Estimates, from a fitted model

# ML-estimated volume modulus [GPa]; ML-estimated T_m [K]
NbIn3Te4As2 28.7 1100
RbTiSi2O6 [C2/c, no. 15] 93 1700
Cs2CdNiO3 37.1 1100
Zr0.44Ti0.56O2 169 2200
NbNd0.1Re0.9S4 54 1300
Nd0.992La0.008As0.99P0.01O4 138 1700
Yb3Fe4S10 65 1400
Zn0.2Mn0.8O 142 1800